## monoclinic Ba6RhN2Br3 [C2/m, No. 12]
ML-r2SCAN and r2SCAN+rVV10 results
electronic permittivity: 6.33

## orthorhombic Sr2ScGaO5 [Imma, No. 74]
ML-DFT-HSE06 results
electronic permittivity: 3.51

## rhombohedral Ba3YIrO6 [R-3c, No. 167]
ML-DFT-r2SCAN results
electronic permittivity: 4.74

## monoclinic Rb4Mg3SnCl12 [P2_1, No. 4]
ML-DFT-HSE06 results
electronic permittivity: 2.87

## rhombohedral K3BrCl2 [R3, No. 146]
ML-DFT-r2SCAN results
electronic permittivity by r2SCAN: 2.29

## orthorhombic K2LiBP2O8 [Pmn2_1, No. 31]
ML-DFT-r2SCAN results
electronic permittivity: 2.37

## monoclinic Rb3Cr7Ni7Mo7O40 [P2, No. 3]
ML-r2SCAN+U and HSE06 results
electronic permittivity: 4.20

## Ra3Sc2O6 [I4/mmm]
ML-DFT-HSE06 results
electronic permittivity: 3.93